Approximate values from a learned model for possibly hypothetical materials

crystal & symmetry & theory & result \\
\hline
Bi3 O10 Sm1 V1 Y1 & R$\bar{3}$, no. 148 & ML-r2SCAN+U & bulk elastic modulus 79 GPa \\
cubic PbS (110)/α-SeO$_{2}$ (100) heterojunction & - & ML-r2SCAN+rVV10 with HSE06 band edges & hole barrier from PbS into SeO$_{2}$ 4.22 eV \\